Approximate values from a learned model (not first-principles results):

When Sr3O2Cl2 [Pmmn] is calculated with ML-HSE06, the predicted E_gap is 4.63 eV.

We ran ML-HSE06 on ameghinite (NaB3O3(OH)4) and found that its predicted E_gap is 7.60 eV.

We ran ML-G0W0 with spin-orbit coupling on Ca2BeW8N4O14 [Cmc21] and found that its predicted E_gap is 2.16 eV.

When CsBa4CuBi2Nb4O20 [Pmna] is calculated with ML-HSE06, the predicted E_gap is 1.44 eV.

When SrLaAgS3 [Cmcm] is calculated with ML-G0W0 with spin-orbit coupling, the predicted E_gap is 3.19 eV.

When YAgI3Cl [Fm-3m] is calculated with ML-HSE06, the predicted E_gap is 3.37 eV.

We ran ML-HSE06 on Ga2V3O8 [P63mc] and found that its predicted E_gap is 1.95 eV.

When Ni5SnV12O36 [C2/m] is calculated with ML-HSE06, the predicted E_gap is 1.46 eV.

When Zn3UO6 [P21/c] is calculated with ML-HSE06, the predicted E_gap is 3.58 eV.

When Na2SnBi6O12 [C2] is calculated with ML-DD-r2SCANH with spin-orbit coupling, the predicted E_gap is 3.36 eV.

We ran ML-HSE06 on GeBi2Te [Pm] and found that its predicted E_gap is 0.00 eV.

When Mg3Zn6Bi2SeS11 [P-3m1] is calculated with ML-GW (G₀W₀@HSE06), the predicted E_gap is 1.71 eV.

We ran ML-HSE06 on BaLaAsO [Pmc21] and found that its predicted E_gap is 1.29 eV.

When CoNiLiMo [I-4m2] is calculated with ML-HSE06, the predicted E_gap is 0.00 eV.

We ran ML-HSE06 on SnGe3Pb4F24 [R-3] and found that its predicted E_gap is 6.34 eV.

When NaLi3Ni4P4O16 [Imma] is calculated with ML-HSE06, the predicted E_gap is 5.13 eV.

We ran ML-HSE06 on HgC4N2H4Br2 [Imma] and found that its predicted E_gap is 2.94 eV.

When BaAlBO4 [Cm] is calculated with ML-GW (G₀W₀@r2SCAN), the predicted E_gap is 7.36 eV.

When Rb6Li2Mg3UBr18 [P-1] is calculated with ML-HSE06, the predicted E_gap is 2.98 eV.

We ran ML-HSE06 on HgGe2Bi2 [P-1] and found that its predicted E_gap is 0.00 eV.

We ran ML-HSE06 on ZnGa2Te2S2 [P1] and found that its predicted E_gap is 2.34 eV.

When Rb2AgSbI6 [Fm-3m] is calculated with ML-HSE06, the predicted E_gap is 1.07 eV.

When CsRb2Ge2Cl7 [C2/m] is calculated with ML-DD-r2SCANH with spin-orbit coupling, the predicted E_gap is 3.11 eV.

When Ca9Hf3Zr9Nb6N19 [P4] is calculated with ML-HSE06, the predicted E_gap is 0.00 eV.

We ran ML-HSE06 on ThB2C [R-3m] and found that its predicted E_gap is 0.00 eV.

We ran ML-HSE06 on K2MgGaF6 [Pnnm] and found that its predicted E_gap is 4.07 eV.

When CuCaS2 [R3m] is calculated with ML-G0W0 with spin-orbit coupling, the predicted E_gap is 0.75 eV.

When LaAl3Br12 [P3121] is calculated with ML-HSE06, the predicted E_gap is 4.76 eV.

When Sr2Ca6LaBi3O18 [P4/nmm] is calculated with ML-HSE06, the predicted E_gap is 2.38 eV.

We ran ML-HSE06 on LiPdH [P4/mmm] and found that its predicted E_gap is 0.00 eV.

When Rb2Sr2MnF8 [P42nm] is calculated with ML-HSE06, the predicted E_gap is 4.75 eV.

We ran ML-HSE06 on Cs2K3AuP2 [P63/mmc] and found that its predicted E_gap is 1.07 eV.